Properties predicted by machine learning for possibly hypothetical materials (not simulated directly):

| formula | theory | interface energy per unit area [J/m²] |
|---|---|---|
| ScNi₂/CdZnTe₂(110) | ML-r²SCAN | 0.40 |
| NbIr/ZnO(0001) | ML-r²SCAN | -0.87 |
| Ru₂Si/CdS(0001̄) | ML-r²SCAN | 1.13 |
| MoAl₅/Si(100) | ML-r²SCAN | 1.17 |
| TiSi on N-terminated diamond(001) | ML-r²SCAN | 1.85 |
| TiNi₃/CdTe(110) | ML-r²SCAN | 1.29 |
| Yb3Si5 on AlN(000-1) | ML-r²SCAN | 1.83 |
| ZrVSi/Ga₂AsSb(110) | ML-r²SCAN | 0.43 |